# Properties predicted by machine learning for real and hypothetical materials

formula; space group; system; theory; remark; defect formation energy for a midgap Fermi level, minimized over the allowed atomic chemical potentials [eV]
ordered Cs0.25Li0.75BC; No. 164; hydrogen interstitial defect (H_{i}); an ML model of the study of a defect (r2SCAN, against HSE06's band edges); further charges may be stable; 1.20